Estimated by a model fitted to DFT

Within ML-HSE06, I on O's site next to Lu on Ga's site in beta-Ga2O3 (remark: shallow levels aren't counted) is found to have a (+4/+3) level measured from the valence band maximum of 0.44 eV.
Within surrogate HSE06, a nearest-neighbor pair of Ni at a Zr site and Li at a Zr site in monoclinic ZrO2 (remark: shallow levels aren't counted) is found to have a transition level above valence band (0/-1) of 1.04 eV.
Within ML-predicted HSE06, the nearest-neighbour pair of Mg occupying one Hf site and a single Ag atom replacing Hf in HfZrO4 (Pc) (an ordered alloy) (remark: shallow levels aren't counted) is found to have a transition level above valence band (-1/-2) of 1.42 eV.
Within ML-estimated HSE06, the Be_Si-Sc_Si complex in low quartz (SiO2) (remark: shallow levels aren't counted) is found to have a thermodynamic charge transition level (0/-1) from the valence band of 2.15 eV.
C on O's site next to Ge on Si's site in hafnon, HfSiO4 was studied in estimated HSE06 (remark: shallow levels aren't counted), where its transition level for -2/-4 relative to the VBM equals 6.94 eV.
Within ML-predicted HSE06, a nearest-neighbor pair of an extra, interstitial K atom and an extra, interstitial Cu atom in α-Al2O3 (remark: shallow levels aren't counted) is found to have a +3/+2 level relative to the VBM of 2.33 eV.
A complex of Al replacing a C atom and a B atom occupying a C site in 4H-SiC was studied in ML-HSE06 (remark: shallow levels aren't counted), where its +2/+1 ionization level above the VBM equals 0.25 eV.
Within estimated HSE06, the Sb_C-Si_C pair in diamond (remark: shallow levels aren't counted) is found to have a transition level above valence band (+1/-1) of 5.03 eV.
Interstitial O with substitutional Y on the Hf site as its nearest neighbour in polar orthorhombic HfO2 was studied in ML-predicted HSE06 (remark: shallow levels aren't counted), where its transition level above valence band (+2/+1) equals 0.52 eV.
Li on the Ti site paired with a missing Ti atom in rutile TiO2 (P42/mnm) was studied in ML-estimated HSE06 (remark: shallow levels aren't counted), where its transition level above valence band (-3/-7) equals 1.32 eV.
Within estimated HSE06, one Li atom in place of a host Zn atom adjacent to a single S atom replacing O in InGaZnO4 (P2/m) (an ordered alloy) (remark: shallow levels aren't counted) is found to have a +4/+3 level relative to the VBM of 0.35 eV.
A nearest-neighbor pair of interstitial O and an extra, interstitial Cu atom in diamond cubic Si (Fd-3m) was studied in surrogate HSE06 (remark: shallow levels aren't counted), where its transition level above valence band (+1/0) equals 1.07 eV.